Estimates for ideal, clean interfaces

compound  functional  remark  work of separation per unit area [J m⁻²]
P-3m1 SiTe2(01-11) on P3121 Te(10-10)  estimated r2SCAN+rVV10  this method failed a lab check: work of separation  0.22
molybdenum phosphide (10-10) (P-6m2) grown on LaCd (111) (Pm-3m)  estimated r2SCAN+rVV10  -  2.76
P-62m Pt2Ge(10-10) on I222 Ag2BaSnS4(001)  estimated r2SCAN+rVV10  this method failed a lab check: work of separation  1.18
Pm-3m PdCu3(110) on P4/mbm Nb3B2(110)  estimated r2SCAN+rVV10  -  4.06
silver zinc tin sulfide (110) (I-42m) grown on silicon diselenide (110) (Ibam)  estimated r2SCAN+rVV10  -  0.26
platinum diselenide (0001) (P-3m1) grown on zinc sulfide (10-10) (P6<sub>3</sub>mc)  estimated r2SCAN+rVV10  this method failed a lab check: work of separation  0.39
thorium monophosphide (100) (Fm-3m) grown on LiC (011) (Immm)  estimated r2SCAN+rVV10  this method failed a lab check: work of separation  0.87
trinickel silicide (111) (Pm-3m) grown on lithium (111) (Im-3m)  estimated r2SCAN+rVV10  -  2.21
ZnO<sub>2</sub>H<sub>2</sub> (001) (P2<sub>1</sub>2<sub>1</sub>2<sub>1</sub>) grown on scandium tantalate (010) (P2/c)  estimated r2SCAN+rVV10  -  1.65
lanthanum fluoride selenide (10-12) (P6<sub>3</sub>/mmc) grown on barium titanate (110) (P4mm)  estimated r2SCAN+rVV10  -  1.49
gold (110) (Fm-3m) grown on cadmium sulfide (0001)A (P6<sub>3</sub>mc)  estimated r2SCAN+rVV10  this method failed a lab check: work of separation  1.31
MgAu (100) (Pm-3m) grown on strontium hydride bromide (001) (P4/nmm)  estimated r2SCAN+rVV10  this method failed a lab check: work of separation  0.34
R-3m NaRhO2(0001) on I-42d CuInS2(101)  estimated r2SCAN+rVV10  -  0.77
P63/m Nb3S4(10-10) on Fm-3m LaH2(110)  estimated r2SCAN+rVV10  -  1.56
TaRu (101) (P4/mmm) grown on niobium (100) (Im-3m)  estimated r2SCAN+rVV10  -  4.33
calcium sulfide (100) (Fm-3m) grown on strontium orthovanadate (0001) (R-3m)  estimated r2SCAN+rVV10  -  0.62